Machine-learning estimates for real and hypothetical materials.

ML-r²SCAN gives Na2TaH6 (P-62m) a phonon-limited resistivity at 300 K of 76 μΩ cm.
ML-r²SCAN gives a neutral In vacancy in In7GaS12 (C2/c) (μ_In at the In-rich limit) a formation energy of 4.14 eV.